Surrogate-model predictions

[ML-estimated DFT-HSE06] 4H-SiC [P63mc], Sn on C's site next to interstitial O: complex binding energy (positive if bound) for E_F at midgap = 0.35 eV
[estimated DFT-HSE06] gallium arsenide, pair made of lanthanum substituting for gallium and nitrogen substituting for arsenic: complex binding energy (positive if bound) for neutral defects = 0.75 eV
[ML-DFT-HSE06] gallium nitride, pair made of germanium substituting for gallium and carbon in an interstitial position: complex binding energy (positive if bound) for Ge_Ga• + C_i′ -> (Ge_Ga-C_i)× = 0.79 eV
[ML-DFT-HSE06] tungstenite (tungsten disulfide) [No. 194], pair made of tin substituting for tungsten and hydrogen in an interstitial position: complex binding energy (positive if bound) for neutral defects = 1.74 eV
[surrogate DFT-HSE06] IGZO [No. 10], pair made of zirconium substituting for indium and lithium in an interstitial position, ordered alloy phase: complex binding energy (positive if bound) for neutral defects = -0.25 eV
[ML-estimated DFT-HSE06] molybdenite (molybdenum disulphide) [No. 194], pair made of tantalum substituting for molybdenum and nitrogen in an interstitial position: complex binding energy (positive if bound) for neutral defects = 1.36 eV
[ML-estimated DFT-HSE06] alpha-quartz silica, pair made of lithium in an interstitial position and sodium in an interstitial position: complex binding energy (positive if bound) for neutral defects = 3.48 eV
[surrogate DFT-HSE06] C [Fd-3m], Li on C's site next to O on C's site: complex binding energy (positive if bound) for E_F at midgap = 6.15 eV
[ML-DFT-HSE06] silicon, pair made of silver on a lattice site and bismuth on a lattice site: complex binding energy (positive if bound) for E_F at the VBM = 0.22 eV
[estimated DFT-HSE06] cuprite copper(I) oxide, pair made of beryllium substituting for copper and fluorine substituting for oxygen: complex binding energy (positive if bound) for E_F at the CBM = 0.45 eV
[ML-DFT-HSE06] o-hafnia [No. 29], pair made of aluminum substituting for hafnium and sulfur substituting for oxygen: complex binding energy (positive if bound) for E_F at midgap = 1.08 eV
[surrogate DFT-HSE06] β-Si3N4 [P63/m], Sn on Si's site next to Zn on Si's site: complex binding energy (positive if bound) for Sn_Si× + Zn_Si′′ -> (Sn_Si-Zn_Si)′′ = -0.04 eV
[ML-estimated DFT-HSE06] α-Al2O3 [R-3c], Ba on Al's site next to F on O's site: complex binding energy (positive if bound) for Ba_Al• + F_O• -> (Ba_Al-F_O)•• = 0.56 eV
[ML-estimated DFT-HSE06] β-gallium(III) oxide [No. 12], pair made of bromine substituting for oxygen and lithium in an interstitial position: complex binding energy (positive if bound) for E_F at the CBM = -0.32 eV
[ML-predicted DFT-HSE06] gallium antimonide, pair made of nitrogen substituting for antimony and tungsten substituting for gallium: complex binding energy (positive if bound) for N_Sb× + W_Ga× -> (N_Sb-W_Ga)× = 0.47 eV
[ML-estimated DFT-HSE06] wurtzite ZnO [P63mc], B on Zn's site next to interstitial Co: complex binding energy (positive if bound) for E_F at the CBM = -0.03 eV